Approximate values: calculated results with some random noise added.

With approximate hybrid DFT (HSE06), the (0/−) charge transition level below the CBM for As on Si's site next to Pt on Si's site in diamond cubic Si (Fd-3m) is 0.2 eV.
[approximate hybrid DFT (HSE06)] The E<sub>bind</sub> (Cl<sub>O</sub>[+] + Mg<sub>Zr</sub>[2−] → (Cl<sub>O</sub>–Mg<sub>Zr</sub>)[−], positive = bound) for a pair made of chlorine substituting for oxygen and magnesium substituting for zirconium in m-O<sub>2</sub>Zr is 1.64 eV.
For a Σ5(210) boundary in copper modeled in a 2-fold cell with an interstitial oxygen impurity at site 1, approximate LDA (VASP, on a learned potential's structure) gives the segregation energy per point defect as about -1.3 eV.
For a pair made of tungsten substituting for indium and a zinc vacancy defect in GaInO<sub>4</sub>Zn (P2/m, ordered arrangement of the alloy atoms) (remark: the host may rearrange around v_Zn(0)), we find the approximate hybrid DFT (HSE06) E<sub>bind</sub> (neutral defects, positive = bound) to be 4.59 eV.
As for diffusion of interstitial lanthanum in wurtzite GaN (triply positive) (remark: In r2SCAN a form with the displaced host atom further from the guest, or the host further rearranged, lies up to 0.8 eV below the lowest compact form), the migration barrier in the (0 0 1) plane with approximate hybrid DFT (HSE06) comes out at 1.14 eV.
Approximate DFT (r2SCAN) puts the lowest total energy found for defects 4.7 Å apart minus that of the nearest pair in the +2 charge state for a pair made of aluminum substituting for magnesium and fluorine substituting for oxygen in MgO (Fm-3m) at -0.25 eV.
Estimated highest solute-jump saddle-point energy E<sub>sp</sub> for Vac<sub>Al</sub>-mediated Fe<sub>Al</sub> diffusion in zinc-blende AlAs (triply negative, unpaired electrons: 5) (approximate hybrid DFT (HSE06)): 1.14 eV.
The short answer is that the approximate r2SCAN with HSE06 band edges Schottky barrier Φ<sub>p</sub> for a Nb<sub>3</sub>Pt/6H-SiC (0001) Schottky junction (remark: this method failed its lab check) is 2.1 eV.
Entry for a pair made of boron substituting for carbon and a silicon vacancy defect in 4H-CSi (remark: B_C–v_Si(0) can rearrange into a lower defect; B_C–v_Si can rearrange into a lower defect; v_Si can rearrange into a lower defect): approximate hybrid DFT (HSE06) E<sub>bind</sub> (neutral defects, positive = bound) = 1.7 eV.
The approximate hybrid DFT (HSE06) functional places the E<sub>bind</sub> (Fermi level at the conduction band minimum, positive = bound) for B on C's site next to interstitial O in 4H-SiC (P63mc) at -0.65 eV.
Q: What is the approximate hybrid DFT (HSE06) E<sub>bind</sub> (Fermi level at the conduction band minimum, positive = bound) for a pair made of boron substituting for silicon and an interstitial hydrogen atom in alpha-quartz O<sub>2</sub>Si (P3<sub>2</sub>21) (remark: B_Si–H_i(-2) is lower with its parts further apart; the host may rearrange around B_Si–H_i(-2))? A: about -1.43 eV.
Approximate r2SCAN (VASP, relaxed) change in n-type Schottky barrier height for S substituting for Si in plane 1 (site 1, 4 Si neighbors) at the a-Ti<sub>0.33</sub>Si<sub>0.67</sub>/Si interface, sample 3: about -0.46 eV.
In approximate r2SCAN+rVV10 with HSE06 band edges, the CBO (Si − AlGa<sub>3</sub>N<sub>4</sub>) associated with a film of cubic Si (111) on monoclinic AlGa<sub>3</sub>N<sub>4</sub> (010) [wurtzite (11-20)] is about -0.53 eV.
Estimated work of separation for a trigonal Ta<sub>2</sub>C (01-11)/rhombohedral CuAlO<sub>2</sub> (01-12) junction (remark: this method failed a lab check: work of separation) (approximate r2SCAN+rVV10): about 1.3 J/m^2.
